ML estimates for materials that may not exist (not first-principles results).

ML-r2SCAN+rVV10 run on monolayer PtTe2 on In(101) finished: rigid work of separation = 0.57 J/m²
ML-r2SCAN+rVV10 run on monolayer WSSe (S side down)/rhodium (111) interface finished: rigid work of separation = 1.43 J/m²
ML-r2SCAN+rVV10 run on monolayer WSSe (S side down)/zinc (10-10) interface finished: rigid work of separation = 0.42 J/m²
ML-r2SCAN+rVV10 run on monolayer antimonene/osmium (10-10) interface finished: rigid work of separation = 3.14 J/m²
ML-r2SCAN+rVV10 run on monolayer SnSe on HfTe2 finished: rigid work of separation = 0.33 J/m²
ML-r2SCAN+rVV10 run on monolayer bismuth selenide/palladium (111) interface finished: rigid work of separation = 1.56 J/m²
ML-r2SCAN+rVV10 run on monolayer hafnium diselenide/iridium ditelluride interface finished: rigid work of separation = 0.28 J/m²
ML-r2SCAN+rVV10 run on monolayer gallium telluride/tin (101) interface finished: rigid work of separation = 0.30 J/m²
ML-r2SCAN+rVV10 run on monolayer zirconium nitride chloride/purple plague (111) interface finished: rigid work of separation = 0.36 J/m²
ML-r2SCAN+rVV10 run on monolayer WSSe (Se side down) on Mg(0001) finished: rigid work of separation = 0.38 J/m²
ML-r2SCAN+rVV10 run on monolayer h-BN/iron (110) interface finished: rigid work of separation = 1.15 J/m²
ML-r2SCAN+rVV10 run on monolayer bismuth oxyiodide/chromium (110) interface finished: rigid work of separation = 0.99 J/m²